Surrogate-model predictions for real and hypothetical materials (not calculations).

ML-r²SCAN and r²SCAN+rVV10 gives MgCdSe2 [P-4m2] a high-frequency relative permittivity of 5.18. ML-DFT-r2SCAN gives AgSbTeO6 [P-31c] a high-frequency relative permittivity of 4.07. ML-DFT-HSE06 gives K3RbLuTl3SnO10 [R-3m] a high-frequency relative permittivity of 3.88. ML-DFT-HSE06 gives LaYCu3O6 [Cm] a high-frequency relative permittivity of 4.84. ML-DFT-HSE06 predicts that RbNd2CuS4 [P2/c] has a high-frequency relative permittivity of 5.38. ML-HSE06, on the structure from r²SCAN+U predicts that yttrium molybdate (Y2Mo3O12) [Pbcn] has an ε_∞ (HSE06) of 2.76. ML-DFT-HSE06 gives RbNb3O8 [P21/m] a high-frequency relative permittivity of 3.64. ML-DFT-HSE06 gives CaNO3·3H2O [Cmcm] a high-frequency relative permittivity of 2.32. ML-r²SCANh gives V2W2O11 [Pbam] a high-frequency relative permittivity of 5.33. ML-DFT-r2SCAN predicts that MgZnCl4 [Cmc2_1] has an electronic dielectric permittivity ε_el (r2SCAN meta-GGA) of 2.89. ML-DFT-r2SCAN gives EuHfMg7Si2O14 [C2/c] a high-frequency relative permittivity of 3.40. ML-DFT-HSE06 gives Ba3ZnO4 [Cmc21] a high-frequency relative permittivity of 3.76. ML-DFT-HSE06 predicts that K4ThO4 [P-42_1c] has a high-frequency relative permittivity of 2.72. ML-HSE06+D3 predicts that IrPN3 [Pnma] has a high-frequency relative permittivity of 8.02. ML-DFT-r2SCAN predicts that AgSr2GaTe4 [I-42m] has an electronic dielectric permittivity ε_el (r2SCAN meta-GGA) of 7.77. ML-r²SCAN and r²SCAN+rVV10 predicts that La4N2Te3 [Pnma] has a high-frequency relative permittivity of 8.1.